| Crystal | Symmetry | Functional | Root-mean-square Fermi velocity [×10⁵ m/s] |
|---|---|---|---|
| Sc8GaTe4S3 | R-3m | ML-r2SCAN+rVV10 | 3.83 |